Surrogate-model predictions

| Crystal | Symmetry | System | Method | Remark | Result |
|---|---|---|---|---|---|
| 3C-SiC | - | Pd atom occupying a Si site next to interstitial H | ML-HSE06 | shallow levels aren't counted | transition level below conduction band (0/-1) 1.03 eV |
| Si | - | interstitial Pt atoms, q = +1, diamond-cubic | ML-HSE06 | - | rate-limiting migration barrier 0.38 eV |
| hexagonal GaN | - | nearest-neighbor pair of interstitial Na and C at a Ga site | estimated HSE06 | shallow levels aren't counted | transition level above valence band (+2/0) 2.82 eV |
| α-Al2O3 | - | complex of Zn substituting for Al and a single Cl interstitial at nearest-neighbour separation | ML-predicted HSE06 | - | defect-pair binding energy for Zn_Al(+1) + Cl_i(+1) → Zn_Al–Cl_i(+2) 0.63 eV |
| monoclinic HfO2 | - | nearest-neighbour pair of Sc on the Hf sublattice and substitutional Si on the Hf site | estimated HSE06 | shallow levels aren't counted | energy of the -2/-3 transition above the valence band top 5.25 eV |
| α-quartz SiO2 | P3221 | Sn on Si's site next to interstitial Cr | surrogate HSE06 | shallow levels aren't counted | -1/-2 level relative to the VBM 7.48 eV |
| wurtzite AlN | P63mc | single Be interstitial in the first coordination shell of the Ti-on-Al substitution | ML-predicted HSE06 | - | binding energy of the pair in charge state -1 0.91 eV |
| β-Ga2O3 | C2/m | Ba_Ga-Li_Ga complex | estimated HSE06 | - | fixed-charge binding energy (q = -3) -0.38 eV |